Estimated by a model fitted to DFT

ML-estimated HSE06 predicts that Ta migration by the interstitial mechanism in Sc2O3 in Ia-3 (bixbyite, charge +2) has a migration barrier of 2.31 eV.
ML-HSE06 gives As on O's site next to Re on Hf's site in monoclinic HfO2 in P21/c (remark: shallow levels aren't counted) a (-/2-) thermodynamic transition level above the valence band edge of 4.94 eV.
ML-HSE06 predicts that Ca on Ga's site next to Sr on Ga's site in InGaZnO4 in P2/m (an ordered alloy) has a pairing energy (neutral defects, isolated defects minus complex) of 0.45 eV.
ML-predicted HSE06 gives a complex of Na on the Hf site and W on the Hf site in monoclinic ordered Hf0.5Zr0.5O2 in Pc (ordered alloy) (remark: shallow levels aren't counted) a (-/2-) thermodynamic transition level below the conduction band edge of 1.95 eV.
surrogate HSE06 predicts that La on C's site next to Zn on C's site in 4H-SiC in P63mc has a pairing energy (Fermi level at the valence band maximum, isolated defects minus complex) of 0.85 eV.
surrogate HSE06 gives C on N's site next to interstitial Fe in wurtzite AlN in P63mc a pairing energy (neutral defects, isolated defects minus complex) of 2.98 eV.
ML-estimated r2SCAN predicts that C migration by the vacancy mechanism in SnO2 in P42/mnm (rutile, on Sn's site, paired with a vacancy of Sn, charge -4) has a migration barrier of 2.39 eV.
estimated r2SCAN predicts that Ga migration by the interstitial mechanism in TiO2 in P42/mnm (rutile, charge +1) has a migration barrier of 0.71 eV.